{"formula": "amorphous Al0.64Y0.23B0.13O1.5", "xc": "ML-r²SCAN with HSE06's shift", "remark": "a learned potential made the glass; this method failed a lab check", "estimated Tauc gap [eV]": 6.00}
{"formula": "amorphous Hf55Ti24Sr21 oxide", "xc": "ML-r²SCAN with HSE06's shift", "remark": "a learned potential made the glass; this method failed a lab check", "estimated Tauc gap [eV]": 4.51}
{"formula": "amorphous Hf0.64Si0.19Zr0.13La0.04O1.98", "xc": "ML-r²SCAN with HSE06's shift", "remark": "a learned potential made the glass; this method failed a lab check", "estimated Tauc gap [eV]": 5.53}
{"formula": "amorphous Zr0.61Ti0.39O2", "xc": "ML-r²SCAN with HSE06's shift", "remark": "a learned potential made the glass; this method failed a lab check", "estimated Tauc gap [eV]": 4.29}
{"formula": "amorphous Mo66Y34 oxide", "xc": "ML-r²SCAN with HSE06's shift", "remark": "a learned potential made the glass; this method failed a lab check", "estimated Tauc gap [eV]": 4.14}
{"formula": "amorphous Ta0.51W0.38Sn0.11O2.635", "xc": "ML-r²SCAN with HSE06's shift", "remark": "a learned potential made the glass; this method failed a lab check", "estimated Tauc gap [eV]": 4.13}
{"formula": "amorphous La0.14Sb0.24S0.62", "xc": "ML-r²SCAN with HSE06's shift", "remark": "a learned potential made the glass; this method failed a lab check", "estimated Tauc gap [eV]": 2.06}
{"formula": "amorphous Ge0.4Ta0.35Zr0.25O2.175", "xc": "ML-r²SCAN with HSE06's shift", "remark": "a learned potential made the glass; this method failed a lab check", "estimated Tauc gap [eV]": 5.02}
{"formula": "amorphous Ge0.44Sb0.28S0.28", "xc": "ML-r²SCAN with HSE06's shift", "remark": "a learned potential made the glass; this method failed a lab check", "estimated Tauc gap [eV]": 0.36}
{"formula": "amorphous Zr30S49Te21", "xc": "ML-r²SCAN with HSE06's shift", "remark": "a learned potential made the glass; this method failed a lab check", "estimated Tauc gap [eV]": 1.59}
{"formula": "amorphous Si0.43Te0.29S0.28", "xc": "ML-r²SCAN with HSE06's shift", "remark": "a learned potential made the glass; this method failed a lab check", "estimated Tauc gap [eV]": 1.66}
{"formula": "amorphous Ti65N35 oxynitride with 24% N", "xc": "ML-r²SCAN with HSE06's shift", "remark": "a learned potential made the glass; this method failed a lab check", "estimated Tauc gap [eV]": 3.23}
{"formula": "amorphous Al0.74B0.15Ti0.11O1.555", "xc": "ML-r²SCAN with HSE06's shift", "remark": "a learned potential made the glass; this method failed a lab check", "estimated Tauc gap [eV]": 4.29}
{"formula": "amorphous Ga0.09Te0.31Se0.6", "xc": "ML-r²SCAN with HSE06's shift", "remark": "a learned potential made the glass; this method failed a lab check", "estimated Tauc gap [eV]": 0.84}
{"formula": "amorphous Ge0.34As0.35Se0.31", "xc": "ML-r²SCAN with HSE06's shift", "remark": "a learned potential made the glass; this method failed a lab check", "estimated Tauc gap [eV]": 0.82}
{"formula": "amorphous P13Ge14S53Se20", "xc": "ML-r²SCAN with HSE06's shift", "remark": "a learned potential made the glass; this method failed a lab check", "estimated Tauc gap [eV]": 2.21}
{"formula": "amorphous Ta43Hf26Si19Nb12 oxide", "xc": "ML-r²SCAN with HSE06's shift", "remark": "a learned potential made the glass; this method failed a lab check", "estimated Tauc gap [eV]": 4.64}
{"formula": "amorphous Sr0.32Mg0.23S0.45", "xc": "ML-r²SCAN with HSE06's shift", "remark": "a learned potential made the glass; this method failed a lab check", "estimated Tauc gap [eV]": 3.14}
{"formula": "amorphous Mg0.78Te0.22O1.22", "xc": "ML-r²SCAN with HSE06's shift", "remark": "a learned potential made the glass; this method failed a lab check", "estimated Tauc gap [eV]": 3.89}
{"formula": "amorphous Si65Ba21B14 oxide", "xc": "ML-r²SCAN with HSE06's shift", "remark": "a learned potential made the glass; this method failed a lab check", "estimated Tauc gap [eV]": 6.48}
{"formula": "amorphous Sn0.23Se0.31S0.46", "xc": "ML-r²SCAN with HSE06's shift", "remark": "a learned potential made the glass; this method failed a lab check", "estimated Tauc gap [eV]": 1.43}
{"formula": "amorphous Si89B6Sc5 oxynitride with 74% N", "xc": "ML-r²SCAN with HSE06's shift", "remark": "a learned potential made the glass; this method failed a lab check", "estimated Tauc gap [eV]": 4.37}
{"formula": "amorphous Ge17Nb47Se36", "xc": "ML-r²SCAN with HSE06's shift", "remark": "a learned potential made the glass; this method failed a lab check", "estimated Tauc gap [eV]": 2.20}
{"formula": "amorphous Ge45Zn31Si12Mo12 oxide", "xc": "ML-r²SCAN with HSE06's shift", "remark": "a learned potential made the glass; this method failed a lab check", "estimated Tauc gap [eV]": 4.18}